None of the values below was calculated or measured; each is a machine-learned estimate of what the named method would yield. Some random noise has been added.

For the TiAl(101)/polar orthorhombic hafnia-type ZrO2(210) interface with 9.5 atoms/nm² of S (remark: not checked against measurements), the work of separation expected from surrogate r2SCAN is 0.43 J/m².
The table lists the surrogate r2SCAN+rVV10 work of adhesion (energy per area to part the interface into relaxed surfaces, leaving the impurity where the energy is lower) for an interface holding 11.9 atoms/nm² of N between Pb(001) and WO2(111) (tugarinovite structure) (remark: this method has passed no lab check, and failed one on pairs that react) as 0.7 J/m².
Evaluating the relaxed film-substrate work of separation for an interface holding H at 0.87 monolayer coverage between Ag(001) and Ta-ended TaN(0001) (ε-TaN structure) (remark: this method has passed no lab check, and failed one on pairs that react) with surrogate r2SCAN+rVV10 gives about 1.69 J/m².
If surrogate r2SCAN+rVV10 is used for TiAl(101) on orthorhombic perovskite-type CaZrO3(001) with F at a dose of 3.3e14 cm^-2 where the two meet (remark: this method failed a lab check: a work of adhesion's change between two substrates), the resulting film-substrate work of separation (including relaxation, with the impurity remaining on the surface where it is more stable) is 1.6 J/m2.
In the case of Ag(001) deposited over Mg at a coverage of 3/4 ML on W2C(111) (ζ-Fe2N structure) (remark: not checked against measurements), the interfacial work of separation from surrogate r2SCAN is 2.1 J/m².
Here the relaxed film-substrate work of separation for Pt(111) bonded to rock salt-type VN(001) with 9.8e14 atoms/cm² of O in between (remark: this method has passed no lab check, and failed one on pairs that react) is given by surrogate r2SCAN+rVV10 as 0.5 J/m².
The surrogate r2SCAN+rVV10 prediction for the relaxed film-substrate work of separation of the Ta(110)-on-YTaO4(010) (M′-fergusonite structure) interface carrying 1.0e15 atoms/cm² of F (remark: this method failed a lab check: a work of adhesion's change between two substrates) is about 0.8 J/m2.
